Rough figures, taken from calculations and perturbed at random.

The entry for H as an interstitial at the interface of Si0.5Ge0.5 on Si(001) (1.69×10¹⁴ per cm²) (remark: the alloy is an ordered stand-in) records the approximate r2SCAN interstitial site energy in the bulk-like region of Si0.5Ge0.5, referenced to the main interfacial site as about 0.10 eV.
Checked the approximate r2SCAN change in the band discontinuities (GaAs minus germanium) for O_i at the GaAs/Ge(001) heterointerface (0.78 x 10^14 cm^-2) (remark: a nearly equal site gives another shift) and got 0.0 eV.
Our approximate HSE06 estimate of the metastable (-3/-4) defect level below the bottom of the conduction band for a C–Si defect pair (C_O–Si_Hf) in o-HfO2 (Pca21, orthorhombic) (remark: some electrons of C_O–Si_Hf(-4) may be the host's own) is 0.8 eV.
The approximate r2SCAN+rVV10 with HSE06 band edges result for the conduction-band edge of the film above that of the substrate of InSe(0001) (P-6m2) on SrBr2(100) is -3.4 eV.
In this work, the valence-band edge of the bottom layer above that of the top layer for phosphorene on GaSe (remark: this method failed a lab check: barrier for holes) at the approximate r2SCAN+rVV10 with HSE06 band edges level is -1.50 eV.
The approximate HSE06 + SOC number for the valence-band edge of the first layer above that of the second layer of the AlP0.0625Sb0.9375/GaSb interface (substrate: AlAs0.25Sb0.75(110)) is -0.47 eV.
For reference, the approximate PBE0 (-2/-4) defect level above the top of the valence band for a P–Y defect pair (P_Si–Y_Hf) in HfO4Si (I41/amd, tetragonal) (remark: some electrons of P_Si–Y_Hf(-4) may be the host's own; P_Si–Y_Hf(-4) may not be converged) is about 7.4 eV.
When a Ga–Si defect pair (Ga_Hf–Si_Hf) in ordered Hf0.5Zr0.5O2 (Pc, monoclinic, alloy in an ordered configuration) (remark: the host may rearrange around Ga_Hf–Si_Hf(+1)) is treated with approximate PBE0, the (+1/0) defect level above the top of the valence band is about 0.8 eV.
The approximate r2SCAN (Ansatz, on a learned potential's structure, grain ang: 15, mesh ang: 48, relaxed ang: 10) prediction for the segregation energy normalised per defect of a Σ11(113) grain boundary in iridium with oxygen occupying interstitial position 1 is -1.54 eV.
The approximate HSE06 + SOC value of the shift in the Schottky barrier for electrons for an amorphous Ti0.50Si0.50 contact on Si (wide sample 4) with S in place of the Si atom at site 8 in the film (adjacent to 4 Ti and 5 Si) is about 0.11 eV.
The approximate HSE06 prediction for the segregation energy E_seg from the Si0.5Ge0.5 interior of P substituting for Ge or Si at the interface between Si0.5Ge0.5 and the Ge(001) substrate (1.55 x 10^14 cm^-2) (remark: the alloy is an ordered stand-in) is about 0.1 eV.
For the CuZn(110)/Ca-terminated CaSnO3(010) (orthorhombic perovskite type) interface (remark: this method failed a lab check: a work of adhesion's change between two substrates), we find the approximate r2SCAN+rVV10 work of separation W_sep to be about 0.66 J m⁻².
As for a Σ13(510) grain boundary in Cu with C in hole 1 and O for its roomy atom and its tight atom taken out, the segregation energy normalised per defect with approximate r2SCAN (Ansatz, on a learned potential's structure, coarse mesh, cutoff ev: 700) comes out at -0.9 eV.
Evaluating the (-1/-2) defect level below the bottom of the conduction band for an Al–W defect pair (Al_Zr–W_Hf) in ordered Hf0.5Zr0.5O2 (Pc, monoclinic, alloy in an ordered configuration) with approximate HSE06 gives about 0.98 eV.
The metastable (-2/-3) defect level below the bottom of the conduction band obtained with approximate HSE06 for a Ca–Lu defect pair (Ca_Hf–Lu_Hf) in monoclinic HfO2 (P21/c, monoclinic) is 4.08 eV.
Checked the approximate r2SCAN+rVV10 with HSE06 band edges conduction-band edge of the film above that of the substrate for YScO3(100) on MgAs4(100) and got 2.85 eV.
The binding energy (F_C^{•} + V_C^{×} → (F_C-V_C)^{•}, energy released on pairing) that approximate HSE06 assigns to a F–vacancy defect pair (F_C–V_C) in 4H-CSi (P63mc, hexagonal) is about 1.6 eV.
The approximate r2SCAN functional places the diffusional activation energy for vacancy-mediated Mg diffusion on the Ag sublattice in Ag (Fm-3m, cubic, fcc) at 1.7 eV.
